Neural-network predictions for materials that may not exist (not calculations)

With ML-r²SCAN+rVV10, we obtain for a film of ZrSi2(021) on Y2SiO5(10-1) (remark: this method failed a lab check) a work of separation of 0.97 J/m².
With ML-r²SCAN+rVV10, we obtain for R-3m KPrO2(0001) on R-3c TeO3(0001) (remark: this method failed a lab check) a work of separation of 1.60 J/m².